# Predictions of a model fitted to DFT for real and hypothetical materials (not first-principles results)

formula & space group & case & functional & ionization potential [eV] \\
\hline
AgAs4I5 & I-4 & (120) surface & ML-r²SCAN & 5.72 \\
KRb₂LuTe₃(11-1) & C2/m, No. 12 & - & ML-r²SCAN & 4.11 \\
Fr₃InGa₈(001) & I-4m2, No. 119 & - & ML-r²SCAN & 2.34 \\
VBN₂(02-21) & R3m, No. 160 & - & ML-r2SCAN+rVV10 & 3.93 \\
AgSb₇Te₁₆F₄₈(11-1) & P1, No. 1 & - & ML-r2SCAN+rVV10 & 6.68 \\
SrLaAgS₃(10-2) & P2₁/m, No. 11 & - & ML-r2SCAN+rVV10 & 5.06 \\
Zn3BeO4 & I-42m & (102) surface & ML-r2SCAN+rVV10 & 6.35 \\
CaHgO₂(10-10) & P6₃/mmc, No. 194 & - & ML-r²SCAN & 5.49 \\
Sr₃Al₃N₅(001) & P-1, No. 2 & - & ML-r²SCAN & 2.55 \\
KRb₃Te₄As₄O₂₄(100) & Ima2, No. 46 & - & ML-r²SCAN & 6.50 \\
MgZr₃Sn₂O₉(010) & P-1, No. 2 & - & ML-r2SCAN+U & 5.48 \\
C7B12 & P-1 & (120) surface & ML-r2SCAN+rVV10 & 4.74 \\